Estimated by a model fitted to DFT

bulk 2H-tungsten diselenide (P6_3/mmc), interstitial palladium diffusion, 2+ charge state | ML-HSE06 hybrid DFT | migration barrier: 1.05 eV
c-boron nitride, B(i)–Sn(B) center | surrogate HSE06 hybrid DFT (remark: shallow levels aren't counted) | (-1/0) level relative to the valence band maximum: 4.72 eV
monoclinic zirconia (P2_1/c), C(i)–V(O) center | estimated HSE06 hybrid DFT | binding energy Eb for (V(O)-C(i))^{-2} formed from V(O)^{0} + C(i)^{-2} (isolated defects minus complex): 1.47 eV
ordered Hf0.5Zr0.5O2 (Pc), I(O)–As(Hf) center, compositionally ordered alloy | ML-predicted HSE06 hybrid DFT | binding energy Eb for Fermi level at the conduction band minimum (isolated defects minus complex): 1.21 eV
monoclinic HfO2 (P21/c), interstitial H next to interstitial Na | surrogate HSE06 hybrid DFT | binding energy Eb for Fermi level at the conduction band minimum (isolated defects minus complex): 0.19 eV
aluminum nitride (AlN), Cr(i)–W(Al) center | estimated HSE06 hybrid DFT | binding energy Eb for (W(Al)-Cr(i))^{-2} formed from W(Al)^{-1} + Cr(i)^{-1} (isolated defects minus complex): 1.84 eV
2H-MoS2 (P63/mmc), Ga on Mo's site next to interstitial S | ML-HSE06 hybrid DFT | binding energy Eb for (Ga(Mo)-S(i))^{+1} formed from Ga(Mo)^{-1} + S(i)^{+2} (isolated defects minus complex): 1.89 eV
cubic scandium oxide (Ia-3), Zr(Sc)–Li(Sc) center | estimated HSE06 hybrid DFT | binding energy Eb for (Li(Sc)-Zr(Sc))^{+1} formed from Li(Sc)^{0} + Zr(Sc)^{+1} (isolated defects minus complex): 0.22 eV
α-quartz SiO2 (P3221), F on O's site next to Na on Si's site | surrogate HSE06 hybrid DFT | binding energy Eb for (F(O)-Na(Si))^{-1} formed from F(O)^{+1} + Na(Si)^{-2} (isolated defects minus complex): 4.42 eV
cuprite cuprous oxide (Pn-3m), interstitial titanium diffusion, 3+ charge state | surrogate HSE06 hybrid DFT | migration barrier: 0.71 eV
hafnon (hafnium silicate), Na(i)–Nb(Hf) center | estimated HSE06 hybrid DFT | binding energy Eb for (Nb(Hf)-Na(i))^{-2} formed from Nb(Hf)^{-1} + Na(i)^{-1} (isolated defects minus complex): 0.93 eV
alpha-alumina (R-3c), Ti(Al)–Sc(Al) center | surrogate HSE06 hybrid DFT | binding energy Eb for (Sc(Al)-Ti(Al))^{0} formed from Sc(Al)^{0} + Ti(Al)^{0} (isolated defects minus complex): 0.13 eV
beta-Ga2O3 (C2/m), K on Ga's site next to Mo on Ga's site | estimated HSE06 hybrid DFT | binding energy Eb for (K(Ga)-Mo(Ga))^{+2} formed from K(Ga)^{0} + Mo(Ga)^{+2} (isolated defects minus complex): 1.26 eV
alpha-quartz germanium dioxide, Mg(Ge)–Al(Ge) center | estimated HSE06 hybrid DFT (remark: shallow levels aren't counted) | (-3/-2) level relative to the valence band maximum: 4.3 eV
gallium antimonide (GaSb), K(Ga)–As(Sb) center | surrogate HSE06 hybrid DFT (remark: shallow levels aren't counted) | (-2/-1) level relative to the valence band maximum: 0.33 eV
anatase titanium dioxide (I4_1/amd), interstitial tantalum diffusion, 5+ charge state | surrogate HSE06 hybrid DFT | migration barrier: 2.44 eV
tetragonal SrTiO3 (I4/mcm), Al on Ti's site next to Cu on Sr's site | estimated HSE06 hybrid DFT (remark: shallow levels aren't counted) | (-2/-1) level relative to the valence band maximum: 1.18 eV
gallium nitride (GaN), Li(i)–Ta(Ga) center | ML-predicted HSE06 hybrid DFT | binding energy Eb for (Ta(Ga)-Li(i))^{+3} formed from Ta(Ga)^{+2} + Li(i)^{+1} (isolated defects minus complex): -0.83 eV
wurtzite ZnO (P63mc), Mg on Zn's site next to Mg on Zn's site | surrogate HSE06 hybrid DFT | binding energy Eb for neutral defects (isolated defects minus complex): -0.01 eV
hexagonal La2O3 (P-3m1), Re on La's site next to interstitial O | estimated HSE06 hybrid DFT | binding energy Eb for Fermi level in the middle of the gap (isolated defects minus complex): 1.19 eV
zircon (ZrSiO4), W(Zr)–Ge(Zr) center | surrogate HSE06 hybrid DFT | binding energy Eb for (Ge(Zr)-W(Zr))^{-3} formed from Ge(Zr)^{-2} + W(Zr)^{-1} (isolated defects minus complex): -0.29 eV
C-type yttrium oxide, F(i)–Sn(Y) center | ML-HSE06 hybrid DFT | binding energy Eb for neutral defects (isolated defects minus complex): 3.63 eV
IGZO (InGaZnO4) (P2/m), Sb(Ga)–Re(Zn) center, compositionally ordered alloy | ML-predicted HSE06 hybrid DFT | binding energy Eb for (Re(Zn)-Sb(Ga))^{+3} formed from Re(Zn)^{+1} + Sb(Ga)^{+2} (isolated defects minus complex): -0.55 eV
rutile SnO2 (P42/mnm), B on Sn's site next to N on O's site | ML-estimated HSE06 hybrid DFT | binding energy Eb for (B(Sn)-N(O))^{+2} formed from B(Sn)^{0} + N(O)^{+2} (isolated defects minus complex): 3.43 eV